# Estimates from a network trained on simulations for known or invented materials (not simulated directly)

According to ML-r2SCAN+rVV10, melt-quenched amorphous Hf–Ti–Si–Zr–O (22 at.% Hf, 4.7 at.% Ti, 3.7 at.% Si, 3 at.% Zr and 66.7 at.% O) (remark: a learned potential made the glass) has a mass density of 7.62 g/cc.

At the ML-r2SCAN+U level, cubic MnNiAc2O6 [#225] shows an effective hole mass of 0.78 m0.

At the ML-DFT-HSE06 level, La on Ga's site in LaGaO3 [Pnma] (remark: further charges may be stable) shows a (+1/0) level relative to the valence band maximum of 0.69 eV.

According to ML-DFT-r2SCAN, rhombohedral Bi7O12 [#148] (remark: without LO-TO splitting) has a maximum zone-center phonon frequency (no LO-TO splitting) of 591 cm⁻¹.